Surrogate-model predictions

With ML-predicted hybrid DFT (HSE06), we obtain for the As<sub>C</sub>–Y<sub>C</sub> complex in cubic diamond (carbon) a pair binding energy for neutral defects (energy cost of separating the pair) of 3.44 eV.
With surrogate hybrid DFT (HSE06), we obtain for the Ca<sub>La</sub>–Hf<sub>Al</sub> complex in rhombohedral lanthanum aluminate a pair binding energy for (Ca<sub>La</sub>-Hf<sub>Al</sub>) (q = 0) from Ca<sub>La</sub> (q = -1) + Hf<sub>Al</sub> (q = +1) (energy cost of separating the pair) of 0.27 eV.
With ML-estimated hybrid DFT (HSE06), we obtain for the Cr<sub>i</sub>–O<sub>i</sub> complex in m-hafnium oxide a pair binding energy for (Cr<sub>i</sub>-O<sub>i</sub>) (q = +2) from Cr<sub>i</sub> (q = +2) + O<sub>i</sub> (q = 0) (energy cost of separating the pair) of 1.34 eV.
Calculations on the Fe<sub>Mg</sub>–Sr<sub>Mg</sub> complex in rocksalt magnesium oxide with ML-estimated hybrid DFT (HSE06) yield a pair binding energy for (Fe<sub>Mg</sub>-Sr<sub>Mg</sub>) (q = -2) from Fe<sub>Mg</sub> (q = -1) + Sr<sub>Mg</sub> (q = 0) + e⁻ (energy cost of separating the pair) of 0.19 eV.
Calculations on the Ca<sub>Ga</sub>–Ga<sub>i</sub> complex in IGZO (space group P2/m) (chemically ordered alloy) with surrogate hybrid DFT (HSE06) yield a pair binding energy for neutral defects (energy cost of separating the pair) of 3.4 eV.
With ML-estimated hybrid DFT (HSE06), we obtain for the As<sub>O</sub>–Mo<sub>Al</sub> complex in α-alumina a pair binding energy for neutral defects (energy cost of separating the pair) of 2.56 eV.
Calculations on the Sc<sub>Ga</sub>–Ti<sub>Ga</sub> complex in zincblende gallium arsenide with ML-predicted hybrid DFT (HSE06) yield a pair binding energy for E<sub>F</sub> at the CBM (energy cost of separating the pair) of 0.04 eV.
With ML-hybrid DFT (HSE06), we obtain for the Mo<sub>In</sub>–P<sub>Ga</sub> complex in CuAu-I ordered In<sub>0.5</sub>Ga<sub>0.5</sub>As (space group P-4m2) (chemically ordered alloy) a pair binding energy for (Mo<sub>In</sub>-P<sub>Ga</sub>) (q = +3) from Mo<sub>In</sub> (q = +1) + P<sub>Ga</sub> (q = +2) (energy cost of separating the pair) of -0.51 eV.
With ML-hybrid DFT (HSE06), we obtain for the La<sub>B</sub>–Nb<sub>B</sub> complex in cubic boron arsenide (space group F-43m) a pair binding energy for (La<sub>B</sub>-Nb<sub>B</sub>) (q = +1) from La<sub>B</sub> (q = 0) + Nb<sub>B</sub> (q = +1) (energy cost of separating the pair) of 0.22 eV.
Calculations on the As<sub>In</sub>–Lu<sub>In</sub> complex in zincblende indium phosphide with surrogate hybrid DFT (HSE06) yield a pair binding energy for E<sub>F</sub> at the CBM (energy cost of separating the pair) of 0.2 eV.
With ML-predicted hybrid DFT (HSE06), we obtain for the Al<sub>Mo</sub>–V<sub>S</sub> complex in 2H-molybdenum disulfide (space group P6<sub>3</sub>/mmc) a pair binding energy for (Al<sub>Mo</sub>-V<sub>S</sub>) (q = 0) from Al<sub>Mo</sub> (q = -1) + V<sub>S</sub> (q = 0) + h⁺ (energy cost of separating the pair) of 0.59 eV.
Calculations on the Sc<sub>Cu</sub>–Si<sub>Cu</sub> complex in cuprous oxide (space group Pn-3m) with surrogate hybrid DFT (HSE06) yield a pair binding energy for (Sc<sub>Cu</sub>-Si<sub>Cu</sub>) (q = +1) from Sc<sub>Cu</sub> (q = +1) + Si<sub>Cu</sub> (q = 0) (energy cost of separating the pair) of 0.72 eV.